Estimates for ideal, clean interfaces

ML-r²SCAN+rVV10 run on Cmcm LaRh(111)/Pm3̄m Ti₃AlN(110) interface finished: work of separation = 3.23 J/m^2
ML-r²SCAN+rVV10 run on P-4m2 InGaSb2(100) [zincblende (110)] on Pm-3m Sr3BiN(100) finished: work of separation = 0.98 J/m^2
ML-r²SCAN+rVV10 run on Fm3̄m NiSi₂(110)/I4̄2d CuGaS₂(110) interface (remark: this method failed a lab check: work of separation) finished: work of separation = 1.02 J/m^2
ML-r²SCAN+rVV10 run on P4/mbm Mo₃B₂(201)/Fd3̄m MgCu₂(110) interface finished: work of separation = 3.46 J/m^2
ML-r²SCAN+rVV10 run on I4/mcm W₅Si₃(110)/Fm3̄m Li₂S(110) interface (remark: this method failed a lab check: work of separation) finished: work of separation = 1.14 J/m^2
ML-r²SCAN+rVV10 run on P6₃/mcm Zr₅Ge₃(101̄0)/Fm3̄m HoS(100) interface finished: work of separation = 2.09 J/m^2
ML-r²SCAN+rVV10 run on I4/mmm In(101)/R3̄m PdCoO₂(011̄2) interface finished: work of separation = 1.58 J/m^2
ML-r²SCAN+rVV10 run on Pm3̄m HoTl(111)/Imma BaAg₂(011) interface finished: work of separation = 1.37 J/m^2
ML-r²SCAN+rVV10 run on Ca(001)/TiAl-terminated antiperovskite-structured Ti₃AlN(111) stack (remark: this method has passed no lab check, and failed one on pairs that react) finished: work of separation = 1.87 J/m^2
ML-r²SCAN+rVV10 run on Pm3̄m TiRu(100)/F4̄3m AlP(100) interface (remark: this method failed a lab check: work of separation) finished: work of separation = 3.36 J/m^2
ML-r²SCAN+rVV10 run on P4/nmm SrHCl(001)/I4̄2d AgGaS₂(101) interface finished: work of separation = 0.25 J/m^2
ML-r²SCAN+rVV10 run on C2/m Nb₆C₅(111̄)/P4/mcc NbTe₄(100) interface finished: work of separation = 1.96 J/m^2
ML-r²SCAN+rVV10 run on P-3m1 Sc2C(01-11) on P63/mmc MnTe(10-10) (remark: this method failed a lab check: work of separation) finished: work of separation = 1.36 J/m^2
ML-r²SCAN+rVV10 run on C2/m CuAl(001)/P4/mmm BaNb₇O₉(001) interface finished: work of separation = 1.43 J/m^2
ML-r²SCAN+rVV10 run on R3̄c Ga₂O₃(011̄2)/Fm3̄m HfO₂(110) interface finished: work of separation = 2.1 J/m^2
ML-r²SCAN+rVV10 run on P42/mnm RuO2(100) on Fm-3m PtIn2(110) finished: work of separation = 1.71 J/m^2